ML estimates for materials that may not exist (not calculations)

## hexagonal Rb₃Sb in P6₃/mmc, gold on the antimony site, under the most favorable growth conditions for the defect
ML-r2SCAN+rVV10 with HSE06 band edges results
remark: further charges may be stable
ΔHf (EF = E_VBM + Eg/2): 0.5 eV

## CuHgCd2GaTe5 in P21, interstitial Br
an ML model of the study of a defect (r2SCAN+rVV10, against HSE06's band edges) results
remark: further charges may be stable
defect formation enthalpy at mid-gap EF under the growth conditions most favourable to the defect: 1.9 eV

## rhombohedral KSbTe₂ in R3̄m, antisite potassium on the tellurium sublattice, under the most favorable growth conditions for the defect
ML-r2SCAN+rVV10 with HSE06 band edges results
remark: further charges may be stable
ΔHf (EF = E_VBM + Eg/2): 1.8 eV

## monoclinic Cu₂In₂Te₃S in C2, hydrogen interstitial
an ML model of the study of a defect (r2SCAN+rVV10, against HSE06's band edges) results
remark: further charges may be stable
defect formation enthalpy at mid-gap EF under the growth conditions most favourable to the defect: 1.7 eV

## GdAc5O8 in P3m1, Yb on Ac's site
an ML model of the study of a defect (r2SCAN, against HSE06's band edges) results
remark: further charges may be stable
defect formation enthalpy at mid-gap EF under the growth conditions most favourable to the defect: 0.0 eV

## Ca3Si4P6 in P21/m, N on Ca's site, in the growth that favours it most
ML-r2SCAN+rVV10 with HSE06 band edges results
remark: further charges may be stable
ΔHf (EF = E_VBM + Eg/2): 3.2 eV

## orthorhombic Ga₂GeO₅ in Cmcm, fluorine on the oxygen site, under the most favorable growth conditions for the defect
ML-r2SCAN with HSE06 band edges results
remark: further charges may be stable
ΔHf (EF = E_VBM + Eg/2): -0.7 eV

## tetragonal Ag₂MgSnSe₄ in I4̄, antimony on the tin site, under the most favorable growth conditions for the defect
ML-r2SCAN with HSE06 band edges results
remark: further charges may be stable
ΔHf (EF = E_VBM + Eg/2): 0.6 eV

## kesterite-type Cu₂ZnSnS₄, vacant copper site, under the most favorable growth conditions for the defect
ML-r2SCAN with HSE06 band edges results
remark: further charges may be stable
ΔHf (EF = E_VBM + Eg/2): 0.4 eV

## Ba6SbP3 in I-42d, Bi on P's site, in the growth that favours it most
ML-r2SCAN+rVV10 with HSE06 band edges results
remark: further charges may be stable
ΔHf (EF = E_VBM + Eg/2): 0.3 eV

## monoclinic MgCdTe₂ in Cm, hydrogen interstitial, under the most favorable growth conditions for the defect
ML-r2SCAN+rVV10 with HSE06 band edges results
remark: further charges may be stable
ΔHf (EF = E_VBM + Eg/2): 2.0 eV

## orthorhombic SrHfTe₃ in Pnma, lithium on the strontium site, under the most favorable growth conditions for the defect
ML-r2SCAN with HSE06 band edges results
remark: further charges may be stable
ΔHf (EF = E_VBM + Eg/2): 0.3 eV

## cubic In₄GeS₄ in Pa3̄, hydrogen interstitial
an ML model of the study of a defect (r2SCAN, against HSE06's band edges) results
remark: further charges may be stable
defect formation enthalpy at mid-gap EF under the growth conditions most favourable to the defect: 0.8 eV

## cubic LiAl₅S₈ in P4₃32, hydrogen interstitial
an ML model of the study of a defect (r2SCAN, against HSE06's band edges) results
remark: further charges may be stable
defect formation enthalpy at mid-gap EF under the growth conditions most favourable to the defect: 1.4 eV

## Na2Mg3F8 in C2/m, Mg vacancy, in the growth that favours it most
ML-r2SCAN with HSE06 band edges results
remark: further charges may be stable
ΔHf (EF = E_VBM + Eg/2): -0.1 eV

## monoclinic Cd₃(AsO₄)₂ in P2₁/c, nickel interstitial, under the most favorable growth conditions for the defect
ML-r2SCAN with HSE06 band edges results
remark: further charges may be stable
ΔHf (EF = E_VBM + Eg/2): -0.3 eV